- crystalline VWN2 on amorphous ZrO2 with 7 O/nm² between them: ML-r2SCAN meta-GGA (remark: a learned potential made the glass) work of separation W_sep without relaxation 3.80 J/m^2
- Ti₃Pd/amorphous ZrO₂, interfacial oxygen 7 nm⁻²: ML-r2SCAN meta-GGA (remark: a learned potential made the glass) work of separation W_sep without relaxation 3.91 J/m^2
- AgIn on amorphous HfO2: ML-r2SCAN meta-GGA (remark: a learned potential made the glass) work of separation W_sep without relaxation 0.47 J/m^2
- crystalline WYN₂/amorphous Al₂O₃, interfacial oxygen 7 nm⁻²: ML-r2SCAN meta-GGA (remark: a learned potential made the glass) work of separation W_sep without relaxation 3.31 J/m^2
- largely disordered Al₃Pt/amorphous HfSiO₄: ML-r2SCAN meta-GGA (remark: a learned potential made the glass) work of separation W_sep without relaxation 1.60 J/m^2
- crystalline NiRh on amorphous ZrO2: ML-r2SCAN meta-GGA (remark: a learned potential made the glass) work of separation W_sep without relaxation 1.50 J/m^2
- NbW/amorphous HfO₂: ML-r2SCAN meta-GGA (remark: a learned potential made the glass) work of separation W_sep without relaxation 3.05 J/m^2
- Tl₃Ni/amorphous ZrO₂: ML-r2SCAN meta-GGA (remark: a learned potential made the glass) work of separation W_sep without relaxation 0.31 J/m^2
- CoIn/amorphous ZrO₂: ML-r2SCAN meta-GGA (remark: a learned potential made the glass) work of separation W_sep without relaxation 0.42 J/m^2
- crystalline PdW on amorphous Al2O3 with 2 O/nm² between them: ML-r2SCAN meta-GGA (remark: a learned potential made the glass) work of separation W_sep without relaxation 2.10 J/m^2
- Ta₃Ti/amorphous HfO₂: ML-r2SCAN meta-GGA (remark: a learned potential made the glass) work of separation W_sep without relaxation 3.65 J/m^2
- crystalline Ir/amorphous HfSiO₄, interfacial oxygen 4.5 nm⁻²: ML-r2SCAN meta-GGA (remark: a learned potential made the glass) work of separation W_sep without relaxation 0.92 J/m^2
- crystalline TaScC₂/amorphous HfO₂: ML-r2SCAN meta-GGA (remark: a learned potential made the glass) work of separation W_sep without relaxation 2.12 J/m^2
- ScW/amorphous SiO₂: ML-r2SCAN meta-GGA (remark: a learned potential made the glass) work of separation W_sep without relaxation 3.22 J/m^2
- YFe on amorphous ZrO2: ML-r2SCAN meta-GGA (remark: a learned potential made the glass) work of separation W_sep without relaxation 3.68 J/m^2
- Au3Ba on amorphous Al2O3 with 2 O/nm² between them: ML-r2SCAN meta-GGA (remark: a learned potential made the glass) work of separation W_sep without relaxation 1.70 J/m^2